Surrogate-model predictions

estimated HSE06 gives Co on C's site next to interstitial H in 4H-SiC in P63mc (remark: shallow levels aren't counted) a transition level above valence band (+2/+1) of 0.83 eV.